Learned estimates of DFT results (not simulated directly)

When triclinic GaAg4Mn in P-1 is calculated with ML-r2SCAN, the formation energy per atom is 0.00 eV per atom.
We ran ML-r2SCAN on monoclinic Rb2P3H7O11 in C2/c and found that its formation energy per atom is -1.81 eV per atom.
When monoclinic WHf2O7 in P21 is calculated with ML-r²SCAN+rVV10, the formation energy per atom is -3.20 eV per atom.
When cubic Ge6Ir9Ru8Rh3 in Fm-3m is calculated with ML-r2SCAN, the formation energy per atom is -0.14 eV per atom.